Read every value below as a machine-learned estimate of what the stated method would give, not as a calculation or measurement. Some random noise has been added.

For the interstitial trapping energy (energy before capture minus energy after, neutral charge states throughout) for a monovacancy with four Mg substituted in its first shell in diamond cubic Si after capturing an extra Ag atom between lattice sites, the estimated HSE06 hybrid DFT value is 3.5 eV.
The short answer is that the estimated r2SCAN meta-GGA relaxed work of separation (cost per unit area of detaching the film, with the impurity on the more favourable face) for Au(111) deposited over a sheet density of 2.1e14 Mg atoms per cm² on Ta-terminated Ta2N(0001) (remark: not checked against measurements) is 3.4 J/m^2.
Going by estimated HSE06 hybrid DFT, the binding energy for neutral defects (positive if bound) for chromium in an interstitial position neighboring lithium at a substitutional site (Cr_i–Li_Ge) in Ge should be 1.9 eV.
In estimated HSE06 hybrid DFT, the binding energy Eb (> 0 is attractive) for neutral pair from neutral constituents associated with the scandium–vacancy complex (Sc(i)–V(Cu)) in Cu2O (Pn-3m) is about 3.3 eV.
At the estimated r2SCAN+rVV10 level, the interfacial work of separation (both surfaces relaxed, impurity retained by the one that binds it more strongly) for Zn(0001) on MoSi2(110) with Cr at 0.62 monolayer coverage trapped beneath the film (remark: this method has passed no lab check, and failed one on pairs that react) is 3.6 J/m^2.
Going by estimated HSE06 hybrid DFT, the pair binding energy (energy of the isolated neutral defects minus that of the neutral pair) for the nearest-neighbour pair of an added Sc atom on top of the layer and an adsorbed Al atom in monolayer WS2 should be 3.0 eV.
